Estimated by a model fitted to DFT

ML-estimated DFT-HSE06 run on 2H-S₂W (P6₃/mmc), beryllium dopant on a tungsten site adjacent to a silicon dopant on a sulfur site (remark: shallow levels aren't counted) finished: (2-/-) level relative to the valence band maximum = 1.26 eV
estimated DFT-HSE06 run on beta-N₄Si₃, hydrogen at an interstitial site adjacent to potassium at an interstitial site (remark: shallow levels aren't counted) finished: (0/2+) level relative to the valence band maximum = 2.47 eV
ML-predicted DFT-HSE06 run on α-quartz SiO2 (P3221), Be on Si's site next to Re on Si's site (remark: shallow levels aren't counted) finished: (-/0) level relative to the valence band maximum = 3.36 eV
surrogate DFT-HSE06 run on CaF2 (Fm-3m), Li on Ca's site next to interstitial vanadium (V, which isn't a vacancy) (remark: shallow levels aren't counted) finished: (+/2+) level relative to the valence band maximum = 0.57 eV
ML-predicted DFT-HSE06 run on HfZrO4 (Pc), P on O's site next to Ti on Hf's site, an ordered alloy (remark: shallow levels aren't counted) finished: (+/3+) level relative to the valence band maximum = 2.71 eV
ML-DFT-HSE06 run on GaInO₄Zn (P2/m), nitrogen dopant on an oxygen site adjacent to a strontium dopant on an indium site, ordered arrangement of the alloy atoms (remark: shallow levels aren't counted) finished: (3+/4+) level relative to the valence band maximum = 0.67 eV
estimated DFT-HSE06 run on cubic In₂O₃, molybdenum dopant on an indium site adjacent to hydrogen at an interstitial site (remark: shallow levels aren't counted) finished: (2+/3+) level relative to the valence band maximum = 1.98 eV
ML-estimated DFT-HSE06 run on A-La₂O₃, strontium dopant on a lanthanum site adjacent to cobalt at an interstitial site (remark: shallow levels aren't counted) finished: (0/+) level relative to the valence band maximum = 2.63 eV
ML-DFT-HSE06 run on diamond cubic Si (Fd-3m), Sb on Si's site next to interstitial vanadium (V, which isn't a vacancy) (remark: shallow levels aren't counted) finished: (+/2+) level relative to the valence band maximum = 0.63 eV
surrogate DFT-HSE06 run on AlN, titanium dopant on an aluminum site adjacent to lithium at an interstitial site (remark: shallow levels aren't counted) finished: (-/0) level relative to the valence band maximum = 5.52 eV
ML-DFT-HSE06 run on alpha-Al₂O₃, iron dopant on an aluminum site adjacent to chromium at an interstitial site (remark: shallow levels aren't counted) finished: (-/0) level relative to the valence band maximum = 5.7 eV
ML-estimated DFT-HSE06 run on monoclinic HfO2 (P21/c), Mg on Hf's site next to interstitial O (remark: shallow levels aren't counted) finished: (0/+) level relative to the valence band maximum = 0.83 eV
estimated DFT-HSE06 run on cuprite Cu₂O, tin dopant on a copper site adjacent to an yttrium dopant on a copper site (remark: shallow levels aren't counted) finished: (+/2+) level relative to the valence band maximum = 0.8 eV
ML-DFT-HSE06 run on wurtzite ZnO (P63mc), As on O's site next to Na on Zn's site (remark: shallow levels aren't counted) finished: (0/+) level relative to the valence band maximum = 1.03 eV
surrogate DFT-HSE06 run on 4H-SiC (P63mc), Ga on Si's site next to Li on C's site (remark: shallow levels aren't counted) finished: (2-/-) level relative to the valence band maximum = 2.07 eV
ML-predicted DFT-HSE06 run on GaP, lanthanum dopant on a gallium site adjacent to an oxygen dopant on a phosphorus site (remark: shallow levels aren't counted) finished: (0/+) level relative to the valence band maximum = 1.34 eV
ML-predicted DFT-HSE06 run on baddeleyite (O₂Zr), indium dopant on a zirconium site adjacent to a lithium dopant on a zirconium site (remark: shallow levels aren't counted) finished: (4-/2-) level relative to the valence band maximum = 2.06 eV
surrogate DFT-HSE06 run on diamond (C), substitutional oxygen adjacent to substitutional palladium (remark: shallow levels aren't counted) finished: (-/0) level relative to the valence band maximum = 3.11 eV
ML-predicted DFT-HSE06 run on GaN, germanium dopant on a gallium site adjacent to a hafnium dopant on a gallium site (remark: shallow levels aren't counted) finished: (0/2+) level relative to the valence band maximum = 3.19 eV
ML-predicted DFT-HSE06 run on rhombohedral LaAlO3 (R-3c), Mg on La's site next to Zn on Al's site (remark: shallow levels aren't counted) finished: (+/2+) level relative to the valence band maximum = 0.18 eV
ML-predicted DFT-HSE06 run on monoclinic Ga₂O₃, silicon dopant on a gallium site adjacent to a silicon dopant on an oxygen site (remark: shallow levels aren't counted) finished: (+/3+) level relative to the valence band maximum = 2.08 eV
ML-DFT-HSE06 run on tetragonal O₃SrTi (I4/mcm), lithium dopant on a titanium site adjacent to a nitrogen dopant on an oxygen site (remark: shallow levels aren't counted) finished: (-/+) level relative to the valence band maximum = 1.83 eV
ML-DFT-HSE06 run on InP, tin dopant on an indium site adjacent to vanadium at an interstitial site (remark: shallow levels aren't counted) finished: (3+/4+) level relative to the valence band maximum = 0 eV
ML-predicted DFT-HSE06 run on alpha-SnO (P4/nmm), Cu on Sn's site next to K on Sn's site (remark: shallow levels aren't counted) finished: (-/0) level relative to the valence band maximum = 0.41 eV
estimated DFT-HSE06 run on cubic AsB, arsenic-on-boron antisite adjacent to a calcium dopant on a boron site (remark: shallow levels aren't counted) finished: (0/+) level relative to the valence band maximum = 1.3 eV
ML-estimated DFT-HSE06 run on h-BN (P6₃/mmc), arsenic dopant on a nitrogen site adjacent to a chlorine dopant on a nitrogen site (remark: shallow levels aren't counted) finished: (2-/-) level relative to the valence band maximum = 5.5 eV
ML-DFT-HSE06 run on MgO, magnesium-site vacancy adjacent to carbon at an interstitial site (remark: shallow levels aren't counted) finished: (3-/2-) level relative to the valence band maximum = 6.26 eV
ML-estimated DFT-HSE06 run on zinc blende Si₀.₅Ge₀.₅, sulfur dopant on a silicon site adjacent to copper at an interstitial site, ordered arrangement of the alloy atoms (remark: shallow levels aren't counted) finished: (+/2+) level relative to the valence band maximum = 0.02 eV
ML-predicted DFT-HSE06 run on rutile GeO₂ (P4₂/mnm), antimony dopant on a germanium site adjacent to copper at an interstitial site (remark: shallow levels aren't counted) finished: (0/+) level relative to the valence band maximum = 3.63 eV
surrogate DFT-HSE06 run on AsGa, boron dopant on a gallium site adjacent to an iodine dopant on an arsenic site (remark: shallow levels aren't counted) finished: (0/2+) level relative to the valence band maximum = 1.14 eV
surrogate DFT-HSE06 run on 2H-Se₂W, rhenium dopant on a tungsten site adjacent to a tin dopant on a tungsten site (remark: shallow levels aren't counted) finished: (-/0) level relative to the valence band maximum = 0.31 eV
ML-DFT-HSE06 run on hafnon (HfO₄Si), sodium dopant on a silicon site adjacent to nickel at an interstitial site (remark: shallow levels aren't counted) finished: (2-/-) level relative to the valence band maximum = 3.64 eV